# Surrogate-model predictions for possibly hypothetical materials

Mg₃MnN₃ (Cmcm, no. 63), (131)-oriented surface by ML-r²SCAN => valence band maximum below the vacuum level 3.73 eV
Si12H14CoN4O6 (P-1) by ML-r2SCAN+rVV10 => effective mass of electrons 20.4 mₑ
As₂Mg₃N₁₂Sb₂Sr₃Zn₂ (Fdd2, no. 43) by ML-r2SCAN+rVV10 => hole effective mass 2.26 mₑ
hafnium(IV) oxide (C2/m, no. 12), (110)-oriented surface by an ML model of the study of adsorption in HSE06+D4 (starting from r2SCAN's structures) => ΔE_H* (HSE06+D4) 1.41 eV
aluminium (Fm3̄m, no. 225), dilute La impurity by ML-r²SCAN => E_sol relative to the pure solute element 0.45 eV
Al₂GeMn (Cmcm, no. 63) by ML-r2SCAN, quasi-harmonic to first order => direction-averaged linear expansion coefficient αL(300 K) computed with the r2SCAN functional 17.6 ppm/°C
Al₂BaTe₄ (P4/nbm, no. 125) by ML-r²SCAN => E_f -1.09 eV/atom
film of Pd₇Se₄ (100) on Cu₂HgPtS₄ (103) (I4̄2m) by ML-r2SCAN+rVV10 with HSE06 band edges (remark: this method failed a lab check) => ΦBn 0.36 eV
amorphous La39Ca32In29 oxide by ML-r2SCAN with HSE06's shift (remark: a learned potential made the glass; this method failed a lab check) => estimated Tauc optical gap 3.76 eV
Mg6Zn7Cu9Pt (C2/m) by ML-r²SCAN => incompressibility 98 GPa
film of Ti₃O (0001) on titanium dioxide (100) (P4₂/mnm) by ML-r2SCAN+rVV10 with HSE06 band edges (remark: this method failed a lab check) => ΦBn 0.41 eV
As₂CaNi₂ (I4/mmm, no. 139), (001)-oriented surface by ML-r²SCAN => electron work function 2.44 eV